Surrogate-model predictions

SrNiAlSi₂ (space group No. 166) by ML-r²SCAN -> predicted band gap 0.00 eV
CaB₂C₁₄ (space group No. 139), (101) surface plane by ML-r²SCAN -> surface energy 1.74 J/m2
crystalline V₃Nb electrode on a-HfSiO₄ by ML-r²SCAN (remark: a learned potential made the glass) -> W_sep (unrelaxed) 2.79 J/m2
Ba₃Be₄Si₄B₄O₂₁ (space group No. 4) by ML-r²SCAN -> bulk modulus 121 GPa
InAlSb₂ (space group No. 122), antimony interstitial (Sbᵢ), at the allowed chemical potentials that minimize its formation energy by ML-r2SCAN+rVV10 with HSE06 band edges (remark: further charges may be stable) -> ΔH_f (E_F = E_VBM + E_g/2) 3.00 eV
amorphous Sn77Ga23 oxide by ML-r2SCAN+rVV10 (remark: a learned potential made the glass) -> Young's modulus E 131 GPa
Ca₄Fe₄O₁₁ (space group No. 146) by ML-r²SCAN -> bulk modulus 141 GPa
AgMg(110)/tungsten carbide-type TaN(10−10) by ML-r2SCAN+rVV10 (remark: this method failed a lab check) -> ideal work of separation 1.64 J/m2
TiVMoAl (space group No. 216) by ML-r²SCAN -> formation enthalpy -0.28 eV/atom
TaC on GaN(000-1) by ML-r2SCAN with HSE06 band edges (remark: this method failed a lab check) -> n-type barrier height 0.84 eV
InTi₈Nb₈Sb₇O₄₈ (space group No. 1) by ML-r²SCAN -> isotope-pure κ_ph at T = 300 K, averaged over directions (BTE, r2SCAN) 1.78 W/(m·K)
triclinic HfZrO₄(101) [baddeleyite (-101)] on a cubic TiCoSb(110) substrate by ML-r2SCAN+rVV10 with HSE06 band edges -> VBO (HfZrO₄ relative to TiCoSb) -3.27 eV
Zr₃Pt₂ (space group No. 127), (100) surface plane by ML-r2SCAN+rVV10 -> surface energy 2.10 J/m2
vacancy-ordered double perovskite Cs₂NbCl₆ by ML-HSE -> predicted band gap 1.54 eV
kieserite-type ZnSeO₄·H₂O, (110) surface plane, from the bulk band edges by ML-r²SCAN -> valence band maximum below the vacuum level 8.54 eV
a-Al₀.₆₃Hf₀.₂₄Zr₀.₁₃O₀.₄₉N₀.₈ by ML-r2SCAN+rVV10 (remark: a learned potential made the glass) -> ΔE_f -2.16 eV/atom
rhombohedral Sb₂Te₃(0001) on an InSe(0001) [P6₃/mmc] substrate by ML-r2SCAN+rVV10 with HSE06 band edges -> VBO (Sb₂Te₃ relative to InSe) 0.88 eV
a-B₀.₅Ti₀.₅O₁.₀₇N₀.₄₆–4H-SiC interface by ML-r2SCAN with hybrid band edges (remark: a learned potential made the glass; this method failed a lab check) -> conduction band discontinuity (B₀.₅Ti₀.₅O₁.₀₇N₀.₄₆ relative to 4H-SiC) -0.03 eV
In₂AsP(001)–Hf₂Au interface by ML-r²SCAN -> interfacial energy -0.03 J/m2
crystalline MoTiN₂ electrode on a-Al₂O₃, with 2 interfacial O atoms per nm² by ML-r²SCAN (remark: a learned potential made the glass) -> W_sep (unrelaxed) 2.74 J/m2
amorphous N40Zr34La26 oxide by ML-r2SCAN+rVV10 (remark: a learned potential made the glass) -> mass per unit volume 5.15 g/cc
TlZrSe₂ (space group No. 160) by ML-HSE -> predicted band gap 0.00 eV
a-Zr₅₇Ti₁₃Si₆Te₂₄ (at.%) by ML-r²SCAN (remark: a learned potential made the glass) -> mass per unit volume 6.24 g/cc
I-42d AgGaTe2(103) on I41/a SrMoO4(001) by ML-r2SCAN+rVV10 with HSE06 band edges -> VBO (AgGaTe₂ relative to SrMoO₄) 3.61 eV
CaMgHg₂Se₄ (space group No. 121) by ML-r2SCAN+rVV10 -> isotope-pure κ_ph at T = 300 K, averaged over directions (BTE, r2SCAN) 0.54 W/(m·K)
Si₀.₃₇₅Ge₀.₅₃₁₂₅Sn₀.₀₉₃₇₅–GaAs₁₋ₓPₓ (x = 0.625) heterointerface, pseudomorphic on GaAs(001) by ML-HSE06 with spin–orbit coupling (remark: this method failed a lab check) -> VBO (Si₀.₃₇₅Ge₀.₅₃₁₂₅Sn₀.₀₉₃₇₅ relative to GaAs₀.₃₇₅P₀.₆₂₅) 0.58 eV
Sr₃Ge₄Si₂ (space group No. 157) by ML-r²SCAN -> predicted band gap 0.00 eV
La₅SnBi₄ (space group No. 119) by ML-r2SCAN, quasi-harmonic to first order -> r²SCAN orientation-averaged coefficient of linear thermal expansion at 300 K 10.6 ×10⁻⁶ K⁻¹
Sb2TeSe2 (space group R3m), N on Te's site, in the growth that favours it most by ML-r2SCAN+rVV10 with HSE06 band edges (remark: further charges may be stable) -> ΔH_f (E_F = E_VBM + E_g/2) 2.49 eV
crystalline IrZn electrode on a-Al₂O₃, with 4.5 interfacial O atoms per nm² by ML-r²SCAN (remark: a learned potential made the glass; this method failed a lab check) -> effective work function 5.40 eV
Pb₄NiAg₃O₁₄ (space group No. 166), neutral oxygen-site vacancy (V_O), oxygen chemical potential at its upper limit by ML-r²SCAN -> defect formation enthalpy ΔH_f 0.10 eV
ZnPd₂SrO₆ (space group No. 146), vacancy-mediated oxygen self-diffusion, ion charge: -2, path: the easiest by ML-HSE06 on a learned potential's paths -> diffusion energy barrier 1.22 eV